Estimates, from a fitted model

# ML-estimated band gap [eV]; ML-estimated bulk modulus [GPa]; ML-estimated enthalpy of formation [eV/atom]
Y4AlSbS9 (No. 41), 2.22, 65, -1.8
Ba6Ga2SiS11, 3.31, 44, -1.9
Lu0.9Nd0.1VO4 (No. 141), 3.72, 140, -3.1
RbCuPtSe3, 0.99, 30, -0.59
K0.9Na0.1BaGa5O9, 4.27, 80, -2.4
InAg1.75Al0.05Sb5.7Se11, 0.97, 34, -0.28
Zn0.81Cd0.19Cu2SnS4, 1.47, 70, -0.58
La2MnIrS6, 0.99, 80, -1.6